Output of a DFT surrogate for materials that may not exist.

ML-r²SCAN+rVV10 with HSE06 band edges run on PrOBr (P4/nmm), Zr on Pr's site, in the growth that favours it most (remark: further charges may be stable) finished: formation energy with Fermi level in mid gap = -0.30 eV
ML-r²SCAN with HSE06 band edges run on high-temperature La2WO6, La vacancy, optimal growth conditions for forming the defect (remark: further charges may be stable) finished: formation energy with Fermi level in mid gap = 2.12 eV